Estimated by a model fitted to DFT

According to ML-predicted r2SCAN+rVV10, a film of hexagonal PdTe (10-10) on monoclinic Ta2Se3 (10-1) has a work of separation of 0.46 J m⁻².
According to ML-predicted r2SCAN+rVV10, a film of tetragonal KAlF4 (001) on spinel ZnAl2S4 (100) has a work of separation of 0.22 J m⁻².
According to ML-predicted r2SCAN+rVV10, P42/mnm TaO2(100) on Pm-3m TmIn3(110) has a work of separation of 1.25 J m⁻².
According to ML-predicted r2SCAN+rVV10, a film of hexagonal Co (0001) on cubic LaSe (100) has a work of separation of 2.13 J m⁻².